Calculated results with some random noise added

| crystal | space group | system | theory | remark | result |
|---|---|---|---|---|---|
| alpha-quartz silica | P3_221, #154 | defect pair of Si-site Ga and O-site C (Ga_Si–C_O) | approximate HSE | C_O–Ga_Si can rearrange into a lower defect | double acceptor level (2-/-) below Ec 2.41 eV |
| beta-silicon nitride | - | defect pair of a Si vacancy defect and Si-site Ge (Vac_Si–Ge_Si) | approximate HSE | Ge_Si–v_Si(-4) may not be converged; Ge_Si–v_Si can rearrange into a lower defect | transition level (4-/2-) below Ec 2.69 eV |
| rutile (titanium dioxide) | - | defect pair of Ti-site Ga and Ti-site Al (Ga_Ti–Al_Ti) | approximate HSE | sensitive to the host's soft mode; the host may rearrange around Al_Ti–Ga_Ti(+1) | donor level (0/+) below Ec 2.73 eV |
| HZO | Pc, #7 | defect pair of an O vacancy defect and a Hf vacancy defect (Vac_O–Vac_Hf), long-range-ordered alloy | approximate HSE | v_Hf–v_O(-4) may not be converged | transition level (4-/3-) below Ec 0.12 eV |